Ba$_{2}$SnIrO$_{6}$ [Fm-3m] / ML-r²SCAN / bulk modulus: 173 GPa